Estimates, from a fitted model

# ML-estimated band gap [eV]; ML-estimated volume per atom [Å³]; ML-estimated melting point [kelvin]; ML-estimated Debye temperature [K]; ML-estimated thermal conductivity k [W/mK]
Sm0.95Dy0.05Cu3S3: 1.66, 17.81, 1424, 290, 0.94
AlSiAgSe4: 2.90, 24.0, 1110, 227, 0.71
Sn0.03Ca0.97F2: 9.83, 13.65, 1614, 500, 6.8
RuCs4O4 (C2/m, monoclinic): 1.10, 24.3, 1019, 165, 0.95
MnSrRb3N3 (R-3, rhombohedral): 0.76, 23.5, 970, 203, 1.46
V3Te0.3AgS5.7: 0.36, 17.84, 1299, 285, 1.31
P2Se4.7S0.3: 2.18, 27.3, 570, 158, 1.72
I41/acd TbSbSe4: 1.05, 26.5, 1211, 200, 1.05
Br2Mn6O11: 1.70, 13.49, 1380, 370, 3.68
LiK2SbBr6: 2.60, 32.7, 661, 143, 0.369
Rb0.15Ag1.81S: 1.03, 20.8, 1063, 165, 0.269
Ba3Fe1.88V0.12O5F2: 2.38, 15.65, 1619, 330, 2.70
Pd4SeBr6: 1.39, 25.7, 716, 144, 1.44
ErH2PO5: 7.13, 10.04, 1121, 446, 2.00
Pt0.19TePb0.81: 0.28, 30.8, 1014, 153, 0.82
Tl2ErPrP2S8: 2.50, 24.5, 1180, 205, 0.66